Surrogate-model predictions

With ML-estimated HSE06, we obtain for Sr_i(+2) in ZnSe (F-43m) (zinc-blende) a long-range migration barrier of 1.26 eV.

Calculations on a complex of a S_P substitution and a N atom at an interstitial site in zinc-blende InP with ML-estimated HSE06 yield a pair binding energy for a Fermi level at the conduction band's bottom of 0.68 eV.

With ML-estimated HSE06, we obtain for Ti atom at an interstitial site [+4] in wurtzite BeO a hopping barrier for long-range diffusion of 2.41 eV.

Calculations on As_i in charge state +5 in wurtzite ZnO with ML-estimated r2SCAN yield a migration barrier of 2.1 eV.